Estimates, from a fitted model

# ML-estimated band gap [eV]; ML-estimated volume per atom [Å³]; ML-estimated bulk modulus [GPa]; ML-estimated highest phonon frequency [cm-1]; ML-estimated Young's modulus [GPa]
C₀.₇Si₀.₃O₂ = 8.27 14.07 17 1800 30.0
NaScSe₁.₉₆P₀.₀₄O₆ = 5.44 14.37 41 880 60
FeO₄Zr = 1.68 10.80 180 730 200
Mg₀.₈₆O₄WZn₀.₁₄ = 4.09 10.99 150 920 167
ErO₄Sb (C2/c) = 4.37 12.38 170 780 183
AgAl2PSe2 = 2.43 22.6 64 440 68
Al₂Zn₀.₉₉Hg₀.₀₁S₄ = 3.51 17.95 90 450 120
AlCuLa₃O₇ = 2.36 14.00 120 770 151
Cl₃Nd₃S₆W = 2.07 22.6 60 430 70
LiYb(SnSe3)2 = 1.02 25.6 38 290 41.0
Ga0.6Sb1.4Te0.15 = 0.53 28.8 45 220 67
Ca₂CuO₆Te = 2.72 11.79 130 750 153
Tl1.98Ag0.02Hg3S4 = 2.03 25.2 27 340 29.0
Br₂Hg₃O₂ = 2.22 21.7 48 520 31.2
GdBiP2O8 = 5.05 12.89 100 1100 117
Bi₁₉I₃O₂₇ = 2.73 18.70 39 610 57